Estimates for ideal, clean interfaces

crystal; functional; remark; result
α-Ti3SiC2(0001) on top of cubic FeCo(110); ML-estimated r²SCAN+rVV10; -; work of separation per unit area 4.82 J m⁻²
Pm-3m LuPd(110) on Cmcm MgTi2O5(110); ML-estimated r²SCAN+rVV10; this method failed a lab check: work of separation; work of separation per unit area 1.67 J m⁻²
cubic MgSe(100) on top of spinel MgSc2S4(100); ML-estimated r²SCAN+rVV10; -; work of separation per unit area 0.61 J m⁻²
tetragonal Pt3Ge(211) on top of grossite CaAl4O7(100); ML-estimated r²SCAN+rVV10; this method failed a lab check: work of separation; work of separation per unit area 1.14 J m⁻²
rhombohedral KHoS2(0001) on top of rhombohedral InSe(0001); ML-estimated r²SCAN+rVV10; -; work of separation per unit area 0.23 J m⁻²
Li(110) on VC(001); ML-estimated r²SCAN+rVV10; this method has passed no lab check, and failed one on pairs that react; interface separation energy 2.02 J m⁻²
cubic RuAl(110) on top of monoclinic CuAl(001); ML-estimated r²SCAN+rVV10; -; work of separation per unit area 3.69 J m⁻²
cubic LuMg(100) on top of tetragonal ZnSnAs2(100); ML-estimated r²SCAN+rVV10; this method failed a lab check: work of separation; work of separation per unit area 2.9 J m⁻²
Pnma PdGe(101) on Pm-3m CsBr(110); ML-estimated r²SCAN+rVV10; this method failed a lab check: work of separation; work of separation per unit area 0.52 J m⁻²
cubic LaAlO3(110) on top of orthorhombic GaO2H(100); ML-estimated r²SCAN+rVV10; -; work of separation per unit area 1.31 J m⁻²
Zr(0001) on GaN(10−10); ML-estimated r²SCAN+rVV10; this method failed its lab check; interface separation energy 3.1 J m⁻²
cubic PdCu3(110) on top of rhombohedral Sb2Te3(0001); ML-estimated r²SCAN+rVV10; this method failed a lab check: work of separation; work of separation per unit area 1.57 J m⁻²